1. monoclinic Cu5Al5GeO12 (1 2 -1) (Pm), from the bulk band edges: ML-r2SCAN+U ionization energy 5.21 eV
2. TlGaBr4 (P21/c), (10-1) surface, from the bulk band edges: ML-hybrid DFT (HSE06) ionization energy 7.59 eV
3. monoclinic Cs2KCo(CN)6 (0 1 1) (P21/c), from the bulk band edges: ML-hybrid DFT (HSE06) ionization energy 8.29 eV
4. tetragonal RbNa2BN2 (1 0 0) (I4/mmm), from the bulk band edges: ML-hybrid DFT (HSE06) ionization energy 2.71 eV
5. cubic Cu3TaSe4 (copper tantalum selenide) (P-43m), (1 0 0) surface, from the bulk band edges: ML-DFT (r2SCAN) ionization energy 4.67 eV
6. Na2Mg3F8 (R-3m), (10-14) surface, from the bulk band edges: ML-r2SCAN+rVV10 ionization energy 8.92 eV
7. tetragonal Mn4MgSe5 (1 1 2) (I-4m2), from the bulk band edges: ML-hybrid DFT (HSE06) ionization energy 6.61 eV
8. rhombohedral YI3 (yttrium(III) iodide) (R-3), (10-11) surface, from the bulk band edges: ML-r2SCAN+rVV10 ionization energy 6.90 eV
9. orthorhombic La2Tl3BiSeS7 (1 0 0) (Pnma), from the bulk band edges: ML-hybrid DFT (HSE06) ionization energy 5.37 eV
10. tetragonal SrTe3 (1 0 5) (P-421m), from the bulk band edges: ML-hybrid DFT (HSE06) ionization energy 5.00 eV
11. YGaMoO6 (P21), (102) surface, from the bulk band edges: ML-DFT (r2SCAN) ionization energy 7.74 eV
12. orthorhombic CsVO3 (caesium metavanadate) (Pbcm), (0 1 0) surface, from the bulk band edges: ML-DFT (r2SCAN) ionization energy 6.45 eV
13. trigonal BaCa2P2 (0001) (P-3m1), from the bulk band edges: ML-DFT (r2SCAN) ionization energy 3.06 eV
14. NiAl2O4 (Fd-3m), (100) surface, from the bulk band edges: ML-hybrid DFT (HSE06) ionization energy 6.69 eV
15. Co(IO3)4 (P21), (100) surface, from the bulk band edges: ML-hybrid DFT (HSE06) ionization energy 8.55 eV
16. cubic Ba2ZnSeO6 (1 1 0) (Fm-3m), from the bulk band edges: ML-hybrid DFT (HSE06) ionization energy 7.12 eV
17. triclinic Al16O23 (1 -1 0) (P1), from the bulk band edges: ML-DFT (r2SCAN) ionization energy 5.41 eV
18. FeAlO3 (Pnma), (100) surface, from the bulk band edges: ML-DFT (r2SCAN) ionization energy 7.18 eV
19. cubic Cd3MnSe4 (2 1 0) (P-43m), from the bulk band edges: ML-hybrid DFT (HSE06) ionization energy 6.36 eV
20. trigonal Ba7I2F12 (01-11) (P3), from the bulk band edges: ML-hybrid DFT (HSE06) ionization energy 5.97 eV
21. Ni2O(MoO4) (C2/m), (20-1) surface, from the bulk band edges: ML-DFT (r2SCAN) ionization energy 6.82 eV
22. orthorhombic Sr6O4(BO3)(PaO3) (Pmmn), (0 1 2) surface, from the bulk band edges: ML-r2SCAN+rVV10 ionization energy 4.10 eV
23. monoclinic Cs3(AgWO4)(WO4) (P21/m), (1 0 0) surface, from the bulk band edges: ML-DFT (r2SCAN) ionization energy 4.65 eV
24. CaRe2O8 (I-4), (114) surface, from the bulk band edges: ML-hybrid DFT (HSE06) ionization energy 9.53 eV
25. orthorhombic Na4MgGe2Se6 (1 0 2) (Pmc21), from the bulk band edges: ML-DFT (r2SCAN) ionization energy 5.13 eV
26. Pb(OH)2 (Pmna), (130) surface, from the bulk band edges: ML-hybrid DFT (HSE06) ionization energy 5.75 eV
27. ZnTiN2 (I-42d), (110) surface, from the bulk band edges: ML-hybrid DFT (HSE06) ionization energy 5.23 eV
28. monoclinic C14H19NO (2 0 1) (Pc), from the bulk band edges: ML-DFT (r2SCAN) ionization energy 5.37 eV
29. orthorhombic Ba3SbP (0 1 0) (Pnma), from the bulk band edges: ML-hybrid DFT (HSE06) ionization energy 3.09 eV
30. orthorhombic BaLaAgSeTe2 (0 0 1) (Cmcm), from the bulk band edges: ML-hybrid DFT (HSE06) ionization energy 5.00 eV
31. tetragonal ZnSiP2 (zinc silicon phosphide) (I-42d), (0 0 1) surface, from the bulk band edges: ML-DFT (r2SCAN) ionization energy 5.90 eV
32. monoclinic Ba3Ga10GeO20 (1 0 0) (C2/m), from the bulk band edges: ML-DFT (r2SCAN) ionization energy 5.83 eV